Compound & Symmetry & Method & Estimated E_onset − Eg [eV] \\
\hline
La3N11Sn6 & P4bm & ML-r²SCAN shifted to the HSE06 gap & 0.180 \\
I6K2NaY & I4cm & ML-r²SCAN+rVV10 shifted to the HSE06 gap & 0.182 \\
B6Cl2H10N2 & P-1 & ML-r²SCAN+rVV10 shifted to the HSE06 gap & 0.119 \\
MgO6Sc2Sn & R3 & ML-r²SCAN shifted to the HSE06 gap & 0.085 \\
Cd8Se6TcTe6Zn3 & P1 & ML-r²SCAN+rVV10 shifted to the HSE06 gap & 0.164 \\
CoGaIO6 & P-31c & ML-r²SCAN shifted to the HSE06 gap & 0.637 \\
N10Cs8O2 & P-1 & ML-r²SCAN+rVV10 shifted to the HSE06 gap & 0.089 \\
NaS4SiSr4 & Pban & ML-r²SCAN shifted to the HSE06 gap & 0.232 \\
Ge2HgIn2Se9Si & Cc & ML-r²SCAN+rVV10 shifted to the HSE06 gap & 0.207 \\
half-Heusler RhSnTa & - & ML-r²SCAN shifted to the HSE06 gap & 0.630 \\
B2CdFO6RbZn2 & P-31c & ML-r²SCAN shifted to the HSE06 gap & 0.727 \\
TiSiF8 & P-3 & ML-r²SCAN shifted to the HSE06 gap & 0.042 \\
C12Cs3F18InO12 & P-3 & ML-r²SCAN shifted to the HSE06 gap & 0.084 \\
CdCl16Hg3Pt2Rb4 & P-1 & ML-r²SCAN+rVV10 shifted to the HSE06 gap & 0.481 \\
Br2F8W & P21/c & ML-r²SCAN+U shifted to the HSE06 gap & 0.195 \\
Br2Cl8KNaTh2 & P-1 & ML-r²SCAN+rVV10 shifted to the HSE06 gap & 0.102 \\
Mo12O47SeTiZr5 & Cm & ML-r²SCAN+rVV10 shifted to the HSE06 gap & 0.162 \\
PtAc2S4 & I-42d & ML-r²SCAN+rVV10 shifted to the HSE06 gap & 0.223 \\
Rb4Pu4Co4Cl21F3 & P-1 & ML-r²SCAN+U+rVV10 shifted to the HSE06 gap & 0.293 \\
CdGeS4Sn2 & Pmm2 & ML-r²SCAN shifted to the HSE06 gap & 0.320 \\
cubic antiperovskite AsNSr3 & - & ML-r²SCAN shifted to the HSE06 gap & 0.065 \\
H32Sb22Te4 & P-1 & ML-r²SCAN+rVV10 shifted to the HSE06 gap & 0.228 \\
CCaMg3N4 & Cm & ML-r²SCAN shifted to the HSE06 gap & 0.380 \\
Ba2P2Zn & P21/c & ML-r²SCAN shifted to the HSE06 gap & 0.196 \\